# Predictions of a model fitted to DFT for possibly hypothetical materials

- triclinic Bi₄Fe₃In₃Li₁₀O₂₀ (P1): ML-r2SCAN+U (remark: without LO-TO splitting) highest phonon wavenumber at q = 0 (without LO–TO splitting) 680 cm⁻¹
- orthorhombic lithium aluminum hexahydride (Pnn2): ML-r2SCAN (remark: without LO-TO splitting) highest phonon wavenumber at q = 0 (without LO–TO splitting) 1715 cm⁻¹
- monoclinic BiFe₁₂Mn₆O₃₂Sb (P2₁/m): ML-r2SCAN+U (remark: without LO-TO splitting) highest phonon wavenumber at q = 0 (without LO–TO splitting) 737 cm⁻¹
- cubic Ni₁₀Te₁₀V (P4̄3m): ML-r2SCAN+rVV10 (remark: without LO-TO splitting) highest phonon wavenumber at q = 0 (without LO–TO splitting) 268 cm⁻¹
- tetragonal FeO₄V₂ (I4₁/a): ML-r2SCAN+U (remark: without LO-TO splitting) highest phonon wavenumber at q = 0 (without LO–TO splitting) 647 cm⁻¹
- AgIn4GaTe8 (P-42m): ML-r2SCAN+rVV10 (remark: without LO-TO splitting) highest phonon wavenumber at q = 0 (without LO–TO splitting) 208 cm⁻¹
- MgVO(AsO4) (P212121): ML-r2SCAN (remark: without LO-TO splitting) highest phonon wavenumber at q = 0 (without LO–TO splitting) 930 cm⁻¹
- Ag2W2O7 (C2/m): ML-PBEsol+U (remark: without LO-TO splitting) highest phonon wavenumber at q = 0 (without LO–TO splitting) 963 cm⁻¹
- K2CuVS4 (Fddd): ML-r2SCAN+rVV10 (remark: without LO-TO splitting) highest phonon wavenumber at q = 0 (without LO–TO splitting) 491 cm⁻¹
- monoclinic Ba₂CaCl₂₁Cu₃In₃ (C2/c): ML-r2SCAN (remark: without LO-TO splitting) highest phonon wavenumber at q = 0 (without LO–TO splitting) 338 cm⁻¹
- monoclinic Ag₆In₂Pb₃S₈ (C2/m): ML-r2SCAN (remark: without LO-TO splitting) highest phonon wavenumber at q = 0 (without LO–TO splitting) 295 cm⁻¹
- trigonal Hg(OH)₂·H₂O (P31c): ML-r2SCAN (remark: without LO-TO splitting) highest phonon wavenumber at q = 0 (without LO–TO splitting) 3430 cm⁻¹
- rhombohedral AgLiO₃Si (R3c): ML-HSE06 (remark: without LO-TO splitting) highest phonon wavenumber at q = 0 (without LO–TO splitting) 1046 cm⁻¹
- C20H28N2O10 (P-1): ML-r2SCAN (remark: without LO-TO splitting) highest phonon wavenumber at q = 0 (without LO–TO splitting) 3358 cm⁻¹
- aeschynite-type calcium metaniobate: ML-HSE06 (remark: without LO-TO splitting) highest phonon wavenumber at q = 0 (without LO–TO splitting) 920 cm⁻¹
- Cs3Er2Cl9 (P-1): ML-r2SCAN+rVV10 (remark: without LO-TO splitting) highest phonon wavenumber at q = 0 (without LO–TO splitting) 294 cm⁻¹